Surrogate-model predictions for possibly hypothetical materials (not simulated directly)

Calculations on Cu2Mo2OsO9 [Im-3] with ML-r2SCAN+U yield a Drude plasma energy ħΩ_p of 2.1 eV.
Calculations on the (010) O₁₀Si₃Ti₂ surface [Cmm2] with ML-r²SCAN yield an E_ad of H using r²SCAN of -0.3 eV.
With ML-r²SCAN, we obtain for TiTl [R3̄m] a predicted band gap of 0.0 eV.
With ML-r2SCAN+rVV10, we obtain for the (010) Al₅P₃Se₃ surface [Cc] an IP of 5.9 eV.
With ML-r2SCAN+rVV10 with HSE06 band edges, we obtain for tetragonal CaO₂(001) with a rhombohedral RbLaS₂(0001) overlayer, fit 3 an E_v(film) - E_v(substrate) of 3.7 eV.
With ML-rev-vdW-DF2, we obtain for AlCoSe₃ [Cmc2₁] a predicted band gap of 0.2 eV.
Calculations on C₆TiZr₅ [C2/m] with ML-r²SCAN yield a G-modulus of 175 GPa.
Calculations on the cubic SrSe(100)/orthorhombic BaTiO₃(100) interface with ML-r2SCAN+rVV10 (remark: this method failed a lab check) yield a work of separation W_sep of 0.8 J/m^2.